Properties predicted by machine learning for real and hypothetical materials (not first-principles results).

ML-r2SCAN gives NbNiAsO<sub>6</sub> (#44) (remark: without LO-TO splitting) a highest-frequency Γ mode without LO–TO splitting of 851 cm-1.
ML-r2SCAN+rVV10 predicts that Ag<sub>2</sub>HgGeTe<sub>3</sub>Se (#8) (remark: without LO-TO splitting) has a highest-frequency Γ mode without LO–TO splitting of 254 cm-1.